Values estimated by a neural network for known or invented materials

Q: What does ML-r2SCAN+rVV10 with HSE06 band edges give for Cmcm YGe(001) on R-3m Ca2PI(10-14) (remark: this method failed a lab check)?
A: The Schottky barrier height for electrons is 0.65 eV.

Q: What does ML-r2SCAN+rVV10 with HSE06 band edges give for Cmcm HfGe2(001) on Fd-3m ZnGa2O4(111) (remark: this method failed a lab check)?
A: The Schottky barrier height for electrons is 0.75 eV.

Task: estimate the ML-r2SCAN+rVV10 with HSE06 band edges result for a MoN(11$\bar{2}$0) contact to AgCuS(010) (remark: this method failed a lab check).
Answer: Schottky barrier height for electrons 0.47 eV

Q: What does ML-r2SCAN+rVV10 with HSE06 band edges give for a Pt$_{3}$Ge(101) contact to NdPO$_{4}$(010) (remark: this method failed a lab check; 4f levels left out)?
A: The Schottky barrier height for electrons is 4.05 eV.

Q: What does ML-r2SCAN+rVV10 with HSE06 band edges give for a Mo$_{3}$Ge(100) contact to HgCdO$_{2}$(100) (remark: this method failed a lab check)?
A: The Schottky barrier height for electrons is 0.00 eV.

Task: estimate the ML-r2SCAN+rVV10 with HSE06 band edges result for a LaRh(010) contact to BaH$_{2}$(100) (remark: this method failed a lab check).
Answer: Schottky barrier height for electrons 1.16 eV

Q: What does ML-r2SCAN+rVV10 with HSE06 band edges give for a Ti$_{2}$GaC(0001) contact to trigonal La$_{2}$O$_{3}$(0001) (remark: this method failed a lab check)?
A: The Schottky barrier height for electrons is 0.74 eV.

Task: estimate the ML-r2SCAN+rVV10 with HSE06 band edges result for a Cu$_{3}$Au(110) contact to Ba$_{2}$HfS$_{4}$(001) (remark: this method failed a lab check).
Answer: Schottky barrier height for electrons -0.48 eV

Q: What does ML-r2SCAN+rVV10 with HSE06 band edges give for an Ir(100) contact to cubic C(100) (remark: this method failed a lab check)?
A: The Schottky barrier height for electrons is 4.34 eV.

Task: estimate the ML-r2SCAN+rVV10 with HSE06 band edges result for a Ni$_{5}$Ge$_{3}$(110) contact to HfS$_{3}$(001) (remark: this method failed a lab check).
Answer: Schottky barrier height for electrons 0.31 eV

Q: What does ML-r2SCAN+rVV10 with HSE06 band edges give for a Cr(100) contact to AuBr(001) (remark: this method failed a lab check)?
A: The Schottky barrier height for electrons is 1.80 eV.

Q: What does ML-r2SCAN+rVV10 with HSE06 band edges give for a Nb(110) contact to Nb$_{2}$O$_{5}$(111) (remark: this method failed a lab check)?
A: The Schottky barrier height for electrons is 0.28 eV.

Task: estimate the ML-r2SCAN+rVV10 with HSE06 band edges result for a LiZn(110) contact to Ca$_{2}$Ta$_{2}$O$_{7}$(110) (remark: this method failed a lab check).
Answer: Schottky barrier height for electrons 0.83 eV

Task: estimate the ML-r2SCAN+rVV10 with HSE06 band edges result for a Nb$_{3}$Te(110) contact to Cu$_{2}$ZnSiTe$_{4}$(103) (remark: this method failed a lab check).
Answer: Schottky barrier height for electrons 0.56 eV

Task: estimate the ML-r2SCAN+rVV10 with HSE06 band edges result for Cmcm Pd3Te2(010) on R3m ZrCl2(0001) (remark: this method failed a lab check).
Answer: Schottky barrier height for electrons 1.05 eV

Q: What does ML-r2SCAN+rVV10 with HSE06 band edges give for Fd-3m YNi2(110) on F-43m BAs(110) (remark: this method failed a lab check)?
A: The Schottky barrier height for electrons is 1.35 eV.

Task: estimate the ML-r2SCAN+rVV10 with HSE06 band edges result for a Co$_{2}$FeSi(110) contact to PbBr$_{2}$(001), fit 2 (remark: this method failed a lab check).
Answer: Schottky barrier height for electrons 0.86 eV

Q: What does ML-r2SCAN+rVV10 with HSE06 band edges give for an YGe$_{3}$(010) contact to t-ZrO$_{2}$(100) (remark: this method failed a lab check)?
A: The Schottky barrier height for electrons is 0.84 eV.

Task: estimate the ML-r2SCAN+rVV10 with HSE06 band edges result for a TaAs$_{2}$(100) contact to Rb$_{2}$Te(111), fit 2 (remark: this method failed a lab check).
Answer: Schottky barrier height for electrons 1.09 eV

Q: What does ML-r2SCAN+rVV10 with HSE06 band edges give for an Ag$_{2}$F(01$\bar{1}$1) contact to Li$_{3}$Sb(100), fit 3 (remark: this method failed a lab check)?
A: The Schottky barrier height for electrons is 1.20 eV.

Task: estimate the ML-r2SCAN+rVV10 with HSE06 band edges result for a Pd$_{2}$Ge(10$\bar{1}$0) contact to monoclinic Al$_{2}$O$_{3}$(100) (remark: this method failed a lab check).
Answer: Schottky barrier height for electrons 2.65 eV

Task: estimate the ML-r2SCAN+rVV10 with HSE06 band edges result for R-3m SrSn2As2(0001) on Fd-3m MgAl2O4(111) (remark: this method failed a lab check).
Answer: Schottky barrier height for electrons 3.43 eV

Task: estimate the ML-r2SCAN+rVV10 with HSE06 band edges result for a Ru$_{2}$Si(001) contact to HgF$_{2}$(111) (remark: this method failed a lab check).
Answer: Schottky barrier height for electrons -0.22 eV

Q: What does ML-r2SCAN+rVV10 with HSE06 band edges give for a Ta$_{6}$S(001) contact to rhombohedral LaAlO$_{3}$(0001) (remark: this method failed a lab check)?
A: The Schottky barrier height for electrons is 0.88 eV.

Q: What does ML-r2SCAN+rVV10 with HSE06 band edges give for a ScSb(100) contact to Ca$_{3}$PN(100), fit 3 (remark: this method failed a lab check)?
A: The Schottky barrier height for electrons is 1.27 eV.

Q: What does ML-r2SCAN+rVV10 with HSE06 band edges give for a NiSi(001) contact to In$_{2}$O$_{3}$(110) (remark: this method failed a lab check)?
A: The Schottky barrier height for electrons is -0.38 eV.

Task: estimate the ML-r2SCAN+rVV10 with HSE06 band edges result for P4/mmm BaNb7O9(001) on P3121 Se(10-10) (remark: this method failed a lab check).
Answer: Schottky barrier height for electrons 0.79 eV

Q: What does ML-r2SCAN+rVV10 with HSE06 band edges give for a V$_{2}$GaC(0001) contact to cubic La$_{2}$O$_{3}$(110) (remark: this method failed a lab check)?
A: The Schottky barrier height for electrons is 1.00 eV.

Task: estimate the ML-r2SCAN+rVV10 with HSE06 band edges result for a ScB$_{2}$(0001) contact to NdCuS$_{2}$(001), fit 2 (remark: this method failed a lab check; 4f levels left out).
Answer: Schottky barrier height for electrons 0.68 eV

Task: estimate the ML-r2SCAN+rVV10 with HSE06 band edges result for P63/mcm Mn5Ge3(10-10) on Cmcm TlH(010) (remark: this method failed a lab check).
Answer: Schottky barrier height for electrons 0.32 eV

Q: What does ML-r2SCAN+rVV10 with HSE06 band edges give for a NbGa$_{3}$(101) contact to Sr$_{3}$SiO$_{5}$(101) (remark: this method failed a lab check)?
A: The Schottky barrier height for electrons is 2.19 eV.

Task: estimate the ML-r2SCAN+rVV10 with HSE06 band edges result for a Pd(100) contact to Sr$_{2}$TiO$_{4}$(110) (remark: this method failed a lab check).
Answer: Schottky barrier height for electrons 0.72 eV